ScCo3 (P63/mmc), (10-13) surface by ML-DFT (r2SCAN) -> work function φ 3.7 eV
tetragonal Ag2GaAlS4 (I-4, #82), vacancy on the sulfur sublattice (V(S)) by ML-r2SCAN with HSE06 band edges (remark: further charges may be stable) -> charge-state transition level (0/1−) referenced to the VBM 2.3 eV
triclinic C14H24Mo2F4O4S4 (P-1, #2) by ML-r2SCAN+rVV10 -> modulus of rigidity 6 GPa
Ru(0001) coating on LaAlO3(10−10) by ML-r2SCAN+rVV10 with HSE06 band edges -> Schottky barrier Φ_n 2.1 eV
tetragonal Bi4Ag2O4Te3 (I4/mmm, #139) by ML-hybrid DFT (HSE06) -> estimated energy gap 0.3 eV
AgNbO3–NaNb0.75Sb0.25O3 heterointerface, strained to Ba0.5Ca0.5TiO3 (001) by an ML model of a dielectric-dependent hybrid+SOC (remark: this method failed a lab check) -> electron barrier from AgNbO3 into NaNb0.75Sb0.25O3 0.4 eV
orthorhombic La2Sn3As3(110) (Pmmm, #47) by ML-r2SCAN+rVV10 -> work function φ 3.9 eV
triclinic Al11S15N (P1, #1), N–S antisite pair, charge: 0 by ML-DFT (r2SCAN) -> energy required to interchange two atoms on nearby lattice sites 1.0 eV
orthorhombic LaPS (Pnma, #62), vacancy on the sulfur sublattice (V(S)) by ML-hybrid DFT (HSE06) (remark: further charges may be stable) -> charge-state transition level (1+/0) referenced to the VBM 0.7 eV
triclinic YSc4AgAu4S (P1, #1) by ML-DFT (r2SCAN) -> E_form -1.0 eV atom⁻¹
triclinic CsRe(H3VO4)(HVO4)2 (P-1, #2) by ML-DFT (r2SCAN) -> compression modulus 27 GPa
K(110) coating on AlF3(10−10) by ML-r2SCAN+rVV10 with HSE06 band edges -> Schottky barrier Φ_n 1.7 eV
ZrGe2(001) [Cmcm]/ZrO2(111) [Fm-3m] contact by ML-r2SCAN+rVV10 with HSE06 band edges (remark: this method failed a lab check) -> Schottky barrier Φ_n 1.1 eV
a-S8Sn10Te82 by ML-r2SCAN+rVV10 (remark: a learned potential made the glass) -> gravimetric density 5.7 g/cm³
InAlAs (In fraction 0.5625)–InGaP (In fraction 0.9375) heterointerface, strained to In0.375Al0.625As (001) by ML-HSE06+SOC (remark: this method failed a lab check) -> electron barrier from In0.5625Al0.4375As into In0.9375Ga0.0625P -0.2 eV
tetragonal Mn6RuIr(211) (P4/m, #83) by ML-DFT (r2SCAN) -> surface energy γ 2.1 J/m2
Li7Si12AuS16 (Cmme) by ML-DFT (r2SCAN) -> effective hole mass 1.3 m_0
tetragonal Zr8SnSi7O32 (I-4, #82), nitrogen replacing oxygen (N(O)) by ML-hybrid DFT (HSE06) (remark: further charges may be stable) -> charge-state transition level (1+/0) referenced to the VBM 1.4 eV
orthorhombic Zn2GeSe4 (Pnma, #62), germanium on the zinc site (Ge(Zn)) by ML-r2SCAN with HSE06 band edges (remark: further charges may be stable) -> charge-state transition level (1+/0) referenced to the VBM 0.9 eV
monoclinic Sn2Ta2O9(21-1) (C2/c, #15), from the bulk band edges by ML-hybrid DFT (HSE06) -> valence band maximum below the vacuum level 8.8 eV
P63/mmc Mg(0001) on Pm-3m CsBr(110), fit 2 by ML-r2SCAN+rVV10 with HSE06 band edges (remark: this method failed a lab check) -> Schottky barrier Φ_n 2.2 eV
Ni2B on Ge(001) by ML-r2SCAN with HSE06 band edges (remark: this method failed a lab check) -> Schottky barrier Φ_n 0.6 eV
HfTe3(10-1) [P2_1/m]/SiSe2(010) [Ibam] contact by ML-r2SCAN+rVV10 with HSE06 band edges (remark: this method failed a lab check) -> Schottky barrier Φ_n 1.1 eV
hexagonal Ca2Ni32Sn15As4P9 (P-62m, #189) by ML-DFT (PBEsol) -> estimated energy gap 0.0 eV